{"formula": "Bi2Ca7N2Rh", "sg": "Cmmm, #65", "xc": "ML-r2SCAN+rVV10", "spectral reflectance R(λ) at 633 nm [%]": 30.0}
{"formula": "LaPd2Zn4", "sg": "P42/mnm, #136", "xc": "ML-DFT (r2SCAN)", "spectral reflectance R(λ) at 633 nm [%]": 59.5}
{"formula": "Ca3RhAl8", "sg": "R3m", "xc": "ML-DFT (r2SCAN)", "spectral reflectance R(λ) at 633 nm [%]": 58.2}
{"formula": "La3SbV", "sg": "Pm-3m, #221", "xc": "ML-r2SCAN+rVV10", "spectral reflectance R(λ) at 633 nm [%]": 52.1}
{"formula": "C2GaNp4S", "sg": "P-6m2, #187", "xc": "ML-DFT (r2SCAN)", "spectral reflectance R(λ) at 633 nm [%]": 46.4}
{"formula": "HfSY", "sg": "C2/m, #12", "xc": "ML-r2SCAN+rVV10", "spectral reflectance R(λ) at 633 nm [%]": 44.7}
{"formula": "La4SnTe2S", "sg": "P2/m", "xc": "ML-r2SCAN+rVV10", "spectral reflectance R(λ) at 633 nm [%]": 29.8}
{"formula": "Al4CuSc2Y", "sg": "P4/mmm, #123", "xc": "ML-DFT (r2SCAN)", "spectral reflectance R(λ) at 633 nm [%]": 55.6}
{"formula": "Ir4LaSc5", "sg": "P4/mmm, #123", "xc": "ML-DFT (r2SCAN)", "spectral reflectance R(λ) at 633 nm [%]": 61.8}
{"formula": "ZrTaAlN", "sg": "P-6m2", "xc": "ML-DFT (r2SCAN)", "spectral reflectance R(λ) at 633 nm [%]": 48.6}
{"formula": "Ca3Cu2In7", "sg": "R-3m, #166", "xc": "ML-DFT (r2SCAN)", "spectral reflectance R(λ) at 633 nm [%]": 67.2}
{"formula": "IrGaBi4", "sg": "P-1", "xc": "ML-DFT (r2SCAN)", "spectral reflectance R(λ) at 633 nm [%]": 58.4}